Values estimated by a neural network:

When tetragonal ZrPtO3 [I4/mcm] is calculated with ML-r2SCAN shifted to the HSE06 gap, the direct absorption coefficient at 589 nm is 0.0 per μm.
When orthorhombic WPtScGe [Pmmm] is calculated with ML-DFT-r2SCAN, the universal elastic anisotropy (A_U) is 0.91.
We ran ML-r2SCAN+rVV10 on rhombohedral CuSr [R-3m] and found that its ε_2^inter(1.5 eV) is 12.1.
When orthorhombic ordered Zr0.25Hf0.75 [Pmm2] is calculated with ML-DFT-r2SCAN, the ε_2^inter(0.75 eV) is 39.5.